Estimated by a model fitted to DFT

cubic GaSb (100)/TiO2 (100) [P42/mnm] stack by ML-predicted r2SCAN+rVV10 => work of separation per unit area 0.4 J/m^2